According to ML-r²SCAN+rVV10, amorphous In₀.₇₉W₀.₁₁Sn₀.₁Ox (remark: a learned potential made the glass) has a density ρ of 6.93 g/cc.
According to ML-r2SCAN, amorphous Fe₀.₅₁Al₀.₄₉ (remark: a learned potential made the glass) has a density ρ of 5.20 g/cc.
According to ML-r²SCAN+rVV10, amorphous yttrium silicon oxynitride (Y₀.₈₅Si₀.₁₅O₀.₇₃₉N₀.₅₅₇) (remark: a learned potential made the glass) has a density ρ of 4.87 g/cc.
According to ML-r²SCAN+rVV10, amorphous Te₀.₅₁Ge₀.₂₆As₀.₂₃ (remark: a learned potential made the glass) has a density ρ of 5.27 g/cc.
According to ML-r²SCAN+rVV10, amorphous Sb10Te83Se7 (remark: a learned potential made the glass) has a density ρ of 5.75 g/cc.
At the ML-r²SCAN+rVV10 level, amorphous Zn65Ga25Mo10 oxide (remark: a learned potential made the glass) shows a density ρ of 5.54 g/cc.
At the ML-r²SCAN+rVV10 level, amorphous Sb90Nb10 oxide (remark: a learned potential made the glass) shows a density ρ of 5.57 g/cc.
At the ML-r²SCAN+rVV10 level, amorphous Se₀.₅₂Pb₀.₃₂Ge₀.₁₆ (remark: a learned potential made the glass) shows a density ρ of 6.25 g/cc.
According to ML-r²SCAN+rVV10, amorphous Se₀.₄₉Ge₀.₄₃Si₀.₀₈ (remark: a learned potential made the glass) has a density ρ of 4.53 g/cc.
At the ML-r²SCAN+rVV10 level, amorphous In50Si25Ga19W6 oxide (remark: a learned potential made the glass) shows a density ρ of 5.46 g/cc.
At the ML-r²SCAN+rVV10 level, amorphous Mo61Sr29Zr10 oxynitride with 43% N (remark: a learned potential made the glass) shows a density ρ of 5.23 g/cc.
At the ML-r²SCAN+rVV10 level, amorphous Mo48La42Hf10 oxide (remark: a learned potential made the glass) shows a density ρ of 6.05 g/cc.